{"formula": "MoWNbZr3B2N4", "sg": "Amm2, no. 38", "xc": "ML-DFT-r2SCAN", "interband ε2 (3 eV)": 13.5}
{"formula": "La2YNi3Pd4Rh2", "sg": "R3m", "xc": "ML-DFT-r2SCAN", "interband ε2 (3 eV)": 14.6}
{"formula": "BaAlZn5Cu3Si7", "sg": "Imm2", "xc": "ML-DFT-r2SCAN", "interband ε2 (3 eV)": 21.6}
{"formula": "Co12Fe12InCdAl12", "sg": "P-6m2, no. 187", "xc": "ML-DFT-r2SCAN", "interband ε2 (3 eV)": 13.2}
{"formula": "Rh7Pt6Co9Sc4", "sg": "Pmm2, no. 25", "xc": "ML-DFT-r2SCAN", "interband ε2 (3 eV)": 17.1}
{"formula": "AlHfLa2", "sg": "P4/mmm, no. 123", "xc": "ML-DFT-r2SCAN", "interband ε2 (3 eV)": 12.4}
{"formula": "Nb6Mo5Ru", "sg": "Immm", "xc": "ML-DFT-r2SCAN", "interband ε2 (3 eV)": 22.1}
{"formula": "Ir2Ta", "sg": "I4/mmm, no. 139", "xc": "ML-DFT-r2SCAN", "interband ε2 (3 eV)": 31.0}
{"formula": "SnZnSc2", "sg": "P21/m, no. 11", "xc": "ML-DFT-r2SCAN", "interband ε2 (3 eV)": 9.7}
{"formula": "Ba2PdAuP2", "sg": "P-6m2", "xc": "ML-r2SCAN+rVV10", "interband ε2 (3 eV)": 7.27}
{"formula": "Rb2Hf6ON", "sg": "I4/mmm, no. 139", "xc": "ML-DFT-r2SCAN", "interband ε2 (3 eV)": 10.4}
{"formula": "SnAuBa2", "sg": "Fm-3m, no. 225", "xc": "ML-DFT-r2SCAN", "interband ε2 (3 eV)": 7.07}
{"formula": "Pt3Co13", "sg": "R3m, no. 160", "xc": "ML-DFT-r2SCAN", "interband ε2 (3 eV)": 15.5}
{"formula": "Ni2Ca", "sg": "Cmcm, no. 63", "xc": "ML-DFT-r2SCAN", "interband ε2 (3 eV)": 10.7}
{"formula": "ZnPt8Ni2", "sg": "C2/m, no. 12", "xc": "ML-DFT-r2SCAN", "interband ε2 (3 eV)": 13.0}
{"formula": "In3Zn2CuMg3", "sg": "P-62m, no. 189", "xc": "ML-DFT-r2SCAN", "interband ε2 (3 eV)": 9.2}
{"formula": "GaFe2LuGe", "sg": "I4mm, no. 107", "xc": "ML-DFT-r2SCAN", "interband ε2 (3 eV)": 11.4}
{"formula": "Mg2RuGa3", "sg": "P63/mmc", "xc": "ML-DFT-r2SCAN", "interband ε2 (3 eV)": 17.1}
{"formula": "Ga2Zn2MgBa", "sg": "P-3m1, no. 164", "xc": "ML-DFT-r2SCAN", "interband ε2 (3 eV)": 15.7}
{"formula": "Sb8Te5Pd4Se5", "sg": "P2/m, no. 10", "xc": "ML-DFT-r2SCAN", "interband ε2 (3 eV)": 16.0}
{"formula": "FeRuTa2", "sg": "P4/mmm, no. 123", "xc": "ML-DFT-r2SCAN", "interband ε2 (3 eV)": 22.8}
{"formula": "CoGa6Au", "sg": "P4/mmm", "xc": "ML-DFT-r2SCAN", "interband ε2 (3 eV)": 20.5}
{"formula": "Ag2Zr3", "sg": "I4/mmm, no. 139", "xc": "ML-DFT-r2SCAN", "interband ε2 (3 eV)": 13.8}
{"formula": "PdPt3Si2", "sg": "Pm", "xc": "ML-DFT-r2SCAN", "interband ε2 (3 eV)": 14.7}
{"formula": "Hf3SiO", "sg": "Cmcm, no. 63", "xc": "ML-r2SCAN+U", "interband ε2 (3 eV)": 12.6}
{"formula": "InCuCo", "sg": "P4/nmm, no. 129", "xc": "ML-DFT-r2SCAN", "interband ε2 (3 eV)": 12.4}
{"formula": "In2Zr3MgSc3", "sg": "Amm2, no. 38", "xc": "ML-DFT-r2SCAN", "interband ε2 (3 eV)": 11.1}
{"formula": "AlMg4Ca5", "sg": "P4/mmm, no. 123", "xc": "ML-DFT-r2SCAN", "interband ε2 (3 eV)": 5.61}
{"formula": "Zn9Ag2Hf", "sg": "R-3m, no. 166", "xc": "ML-DFT-r2SCAN", "interband ε2 (3 eV)": 23.4}
{"formula": "Sc3AsTe2", "sg": "C2/m, no. 12", "xc": "ML-r2SCAN+rVV10", "interband ε2 (3 eV)": 8.2}
{"formula": "Y2N", "sg": "P-3m1, no. 164", "xc": "ML-r2SCAN+rVV10", "interband ε2 (3 eV)": 4.62}
{"formula": "Ga4Ir5Co", "sg": "P4/mmm, no. 123", "xc": "ML-DFT-r2SCAN", "interband ε2 (3 eV)": 15.9}